{"formula": "tetragonal SrHfP₂", "sg": "#122", "xc": "ML-HSE06 hybrid DFT", "electronic permittivity": 7.68}
{"formula": "monoclinic NaAs", "sg": "#14", "xc": "ML-r2SCAN meta-GGA", "electronic permittivity by r2SCAN": 8.7}
{"formula": "triclinic ScDyIn₂O₆", "sg": "#2", "xc": "ML-r2SCAN meta-GGA", "electronic permittivity": 4.19}
{"formula": "hexagonal Ga(IO₃)₃", "sg": "#173", "xc": "ML-HSE06 hybrid DFT", "electronic permittivity": 3.58}
{"formula": "cubic AgNiF₃", "sg": "#221", "xc": "ML-HSE06 hybrid DFT", "electronic permittivity": 2.79}
{"formula": "tetragonal Mn₂CrCuF₁₃", "sg": "#141", "xc": "ML-HSE06 hybrid DFT", "electronic permittivity": 2.84}
{"formula": "TiV2CuH4S8", "sg": "P63/m", "xc": "ML-HSE06 hybrid DFT", "electronic permittivity": 7.06}
{"formula": "tetragonal YAs₂O₄I", "sg": "#123", "xc": "ML-r2SCAN meta-GGA", "electronic permittivity": 6.31}
{"formula": "Li3Y3Te2O12", "sg": "Ia-3d", "xc": "ML-r2SCAN0", "electronic permittivity": 3.23}
{"formula": "orthorhombic Y₂InCl₇", "sg": "#62", "xc": "ML-r2SCAN and r2SCAN+rVV10", "electronic permittivity": 3.42}
{"formula": "triclinic ordered Zr₁.₇₅Hf₀.₂₅MoO₁₂P₂", "sg": "#1", "xc": "ML-r2SCAN meta-GGA", "electronic permittivity by r2SCAN": 3.07}
{"formula": "cubic Pb₃P₂S₈", "sg": "#198", "xc": "ML-r2SCAN and r2SCAN+rVV10", "electronic permittivity": 6.62}
{"formula": "triclinic MgTaF₆", "sg": "#2", "xc": "ML-r2SCAN and HSE06", "electronic permittivity": 2.02}
{"formula": "tetragonal ordered LiMg₀.₅Cd₀.₅P", "sg": "#122", "xc": "ML-r2SCAN meta-GGA", "electronic permittivity": 7.71}
{"formula": "orthorhombic SrZn₇O₈", "sg": "#65", "xc": "ML-r2SCAN meta-GGA", "electronic permittivity": 4.46}
{"formula": "K2CaPbO4", "sg": "P2/c", "xc": "ML-r2SCAN meta-GGA", "electronic permittivity": 3.80}
{"formula": "trigonal Y₂O₂(CN₂)", "sg": "#164", "xc": "ML-r2SCAN meta-GGA", "electronic permittivity by r2SCAN": 3.78}
{"formula": "ScZnF5", "sg": "C2/c", "xc": "ML-HSE06 hybrid DFT", "electronic permittivity": 2.15}
{"formula": "orthorhombic PbTeO₄", "sg": "#57", "xc": "ML-r2SCAN meta-GGA", "electronic permittivity": 4.68}
{"formula": "orthorhombic HfGeTe₄", "sg": "#36", "xc": "ML-r2SCAN and r2SCAN+rVV10", "electronic permittivity": 13.3}
{"formula": "monoclinic Nd₂NiPtO₆", "sg": "#14", "xc": "ML-r2SCAN+U and HSE06", "electronic permittivity": 5.27}
{"formula": "orthorhombic Sc₂SnSe₄", "sg": "#63", "xc": "ML-r2SCAN meta-GGA", "electronic permittivity": 11.0}
{"formula": "monoclinic ZrV₂S₄", "sg": "#8", "xc": "ML-HSE06 hybrid DFT", "electronic permittivity": 9.9}
{"formula": "tetragonal PbP₂O₇", "sg": "#87", "xc": "ML-r2SCAN meta-GGA", "electronic permittivity": 3.18}
{"formula": "tetragonal Rb₇O₂Cl₃", "sg": "#139", "xc": "ML-r2SCAN meta-GGA", "electronic permittivity by r2SCAN": 2.63}
{"formula": "orthorhombic K₂NaAgSe₂", "sg": "#72", "xc": "ML-r2SCAN and r2SCAN+rVV10", "electronic permittivity": 4.40}
{"formula": "pucherite (VBiO₄)", "xc": "ML-r2SCAN meta-GGA", "electronic permittivity by r2SCAN": 5.64}
{"formula": "monoclinic Ca₅As₂S₂", "sg": "#12", "xc": "ML-HSE06 hybrid DFT", "electronic permittivity": 5.77}
{"formula": "tetragonal FeTiO₃", "sg": "#123", "xc": "ML-r2SCAN+U and HSE06", "electronic permittivity": 5.24}
{"formula": "Sr6YAl(BO3)6", "sg": "R-3", "xc": "ML-r2SCAN meta-GGA", "electronic permittivity": 3.02}
{"formula": "orthorhombic AlNbMoO₇", "sg": "#62", "xc": "ML-HSE06 hybrid DFT", "electronic permittivity": 3.60}
{"formula": "triclinic GaSiS₃", "sg": "#2", "xc": "ML-r2SCAN meta-GGA", "electronic permittivity by r2SCAN": 5.08}